These calculated values have been blurred a little, so none is exact.

Approximate HSE puts the complex binding energy (isolated defects minus complex) for neutral defects for Hf on Y's site next to Zr on Y's site in cubic Y2O3 (Ia-3) at about 0.24 eV.
Next is the carbon–fluorine complex (C$_\text{Ge}$–F$_\text{i}$) in germanium-I, where approximate HSE puts the complex binding energy (isolated defects minus complex) for neutral defects at 0.0 eV.
Result for the carbon–oxygen complex (C$_\text{Si}$–O$_\text{i}$) in low quartz (silica), approximate HSE level, complex binding energy (isolated defects minus complex) for neutral defects: about 1.15 eV.
Based on approximate HSE, the complex binding energy (isolated defects minus complex) for neutral defects for the aluminum–vacancy complex (AlGa–VGa) in wurtzite gallium nitride is estimated at about -0.11 eV.
If you need the complex binding energy (isolated defects minus complex) for neutral defects for the scandium–titanium complex (ScAl–TiAl) in wurtzite aluminum nitride, approximate HSE gives about -0.1 eV.
In the approximate HSE description of the silicon–hydrogen complex (Si$_\text{Al}$–H$_\text{i}$) in sapphire (aluminum oxide), the complex binding energy (isolated defects minus complex) for neutral defects is about 2.81 eV.
We consider the carbon–oxygen complex (C$_\text{Si}$–O$_\text{i}$) in 4H-silicon carbide (remark: C_Si–O_i can rearrange into a lower defect), for which the approximate HSE complex binding energy (isolated defects minus complex) for neutral defects is 1.2 eV.
